Task: estimate the ML-DFT (r2SCAN) result for monoclinic AuSn$_{2}$Ga$_{8}$Cr$_{6}$Sr$_{4}$Ra (#12).
Answer: reflectance (λ = 450 nm) 49.3 %

Task: estimate the ML-r2SCAN+rVV10 result for monoclinic Sn$_{21}$Ti$_{4}$Li$_{7}$Te$_{47}$ (#14).
Answer: reflectance (λ = 450 nm) 42.5 %

Task: estimate the ML-DFT (r2SCAN) result for monoclinic Ag$_{3}$O (#11).
Answer: reflectance (λ = 450 nm) 35.3 %

Task: estimate the ML-DFT (r2SCAN) result for tetragonal CuPt$_{4}$Be$_{2}$Sb$_{3}$ (#115).
Answer: reflectance (λ = 450 nm) 45.8 %

Task: estimate the ML-r2SCAN+rVV10 result for Ce5Ge2As2 (Cmce).
Answer: reflectance (λ = 450 nm) 40.6 %

Q: What does ML-DFT (r2SCAN) give for monoclinic Er$_{3}$Li$_{4}$Ge$_{4}$ (#4)?
A: The reflectance (λ = 450 nm) is 44.5 %.

Q: What does ML-DFT (r2SCAN) give for tetragonal RhAg$_{6}$CuZnAl$_{3}$ (#82)?
A: The reflectance (λ = 450 nm) is 54.9 %.

Task: estimate the ML-DFT (r2SCAN) result for orthorhombic Y$_{6}$Si$_{2}$Bi (#71).
Answer: reflectance (λ = 450 nm) 44.5 %

Task: estimate the ML-DFT (r2SCAN) result for tetragonal Sn$_{4}$Ag$_{3}$CaSr$_{2}$ (#115).
Answer: reflectance (λ = 450 nm) 43.6 %

Task: estimate the ML-DFT (r2SCAN) result for monoclinic Ti$_{3}$PdY$_{3}$ (#12).
Answer: reflectance (λ = 450 nm) 50.9 %

Q: What does ML-DFT (r2SCAN) give for cubic Pb$_{13}$Rh$_{4}$Sr$_{3}$ (#223)?
A: The reflectance (λ = 450 nm) is 56.5 %.

Q: What does ML-DFT (r2SCAN) give for orthorhombic ZnAgSr$_{2}$ (#38)?
A: The reflectance (λ = 450 nm) is 59.2 %.

Task: estimate the ML-DFT (r2SCAN) result for tetragonal La$_{2}$SbZn$_{3}$Ge$_{4}$ (#115).
Answer: reflectance (λ = 450 nm) 59.0 %

Q: What does ML-DFT (r2SCAN) give for orthorhombic Ru$_{2}$MgZr$_{2}$ (#71)?
A: The reflectance (λ = 450 nm) is 53.5 %.

Task: estimate the ML-DFT (r2SCAN) result for tetragonal InMn$_{4}$Ba$_{5}$ (#123).
Answer: reflectance (λ = 450 nm) 45.1 %

Q: What does ML-DFT (r2SCAN) give for orthorhombic Lu$_{4}$SeGa$_{3}$ (#25)?
A: The reflectance (λ = 450 nm) is 38.0 %.

Task: estimate the ML-DFT (r2SCAN) result for La3IrPt2Sn3 (P-62m).
Answer: reflectance (λ = 450 nm) 45.5 %

Q: What does ML-DFT (r2SCAN) give for monoclinic In$_{3}$ZnCa$_{2}$ (#8)?
A: The reflectance (λ = 450 nm) is 61.8 %.

Task: estimate the ML-DFT (r2SCAN) result for Nb4AlAuC2 (P-6m2).
Answer: reflectance (λ = 450 nm) 48.7 %

Q: What does ML-DFT (r2SCAN) give for orthorhombic InCo$_{5}$Zr$_{2}$ (#55)?
A: The reflectance (λ = 450 nm) is 57.5 %.

Q: What does ML-DFT (r2SCAN) give for Zr4TaAl3 (P4/mmm)?
A: The reflectance (λ = 450 nm) is 55.8 %.

Q: What does ML-DFT (r2SCAN) give for Zr5BiTe3 (P63/mcm)?
A: The reflectance (λ = 450 nm) is 43.6 %.

Q: What does ML-DFT (r2SCAN) give for Tb2NiSi (C2/c)?
A: The reflectance (λ = 450 nm) is 44.7 %.

Task: estimate the ML-DFT (r2SCAN) result for tetragonal Ni$_{5}$MnSb (#123).
Answer: reflectance (λ = 450 nm) 59.7 %